These calculated values have been blurred a little, so none is exact

crystal; symmetry; case; theory; result
diamond (C); -; B_C-S_C pair; approximate DFT-HSE06; pairing energy for neutral pair from neutral constituents (energy released on pairing) 5.72 eV
diamond cubic Si; Fd-3m; S_Si-V_Si pair; approximate DFT-HSE06; pairing energy for S_Si^0 + V_Si^- → (S_Si-V_Si)^- (energy released on pairing) 2.54 eV